formula  functional  remark  estimated Tauc gap [eV]
amorphous Al38B33Si29 oxide  ML-r²SCAN with HSE06's shift  a learned potential made the glass; this method failed a lab check  6.83
amorphous Zn–Ge–W–O (19.7 at.% Zn, 12.1 at.% Ge, 6.1 at.% W and 62.1 at.% O)  ML-r²SCAN with HSE06's shift  a learned potential made the glass; this method failed a lab check  4.00
amorphous Sn77S23 oxide  ML-r²SCAN with HSE06's shift  a learned potential made the glass; this method failed a lab check  2.87
amorphous Ta57La31Hf12 oxide  ML-r²SCAN with HSE06's shift  a learned potential made the glass; this method failed a lab check  4.94
amorphous Hf86Y11Si3 oxide  ML-r²SCAN with HSE06's shift  a learned potential made the glass; this method failed a lab check  5.52
amorphous Si–P–Lu–B–O (27.1 at.% Si, 2.7 at.% P, 2 at.% Lu, 1.7 at.% B and 66.5 at.% O)  ML-r²SCAN with HSE06's shift  a learned potential made the glass; this method failed a lab check  7.29
amorphous Ti–Te–O (30.7 at.% Ti, 2.7 at.% Te and 66.7 at.% O)  ML-r²SCAN with HSE06's shift  a learned potential made the glass; this method failed a lab check  3.84
amorphous Fe95Al5 oxide  ML-r²SCAN with HSE06's shift  a learned potential made the glass; this method failed a lab check  3.79
amorphous GeTeSe (atomic ratio Ge:Te:Se = 27:36:37)  ML-r²SCAN with HSE06's shift  a learned potential made the glass; this method failed a lab check  0.96
amorphous Ta–Si–O (17.9 at.% Ta, 12.4 at.% Si and 69.7 at.% O)  ML-r²SCAN with HSE06's shift  a learned potential made the glass; this method failed a lab check  4.99
amorphous InSbSe (atomic ratio In:Sb:Se = 13:61:26)  ML-r²SCAN with HSE06's shift  a learned potential made the glass; this method failed a lab check  0.27
amorphous In72Co28 oxynitride with 39% N  ML-r²SCAN with HSE06's shift  a learned potential made the glass; this method failed a lab check  1.96